Surrogate-model predictions

formula & space group & case & theory & remark & (0/-1) level relative to the valence band maximum [eV] \\
\hline
α-Al2O3 & R-3c & Be on Al's site next to Ta on Al's site & estimated hybrid DFT (HSE06) & shallow levels aren't counted & 6.38 \\